Values estimated by a neural network for materials that may not exist (not calculations).

Task: estimate the ML-r²SCAN with HSE06's shift result for amorphous S₄₉Te₄₃Ge₈ (remark: a learned potential made the glass; this method failed a lab check).
Answer: predicted Tauc gap 0.8 eV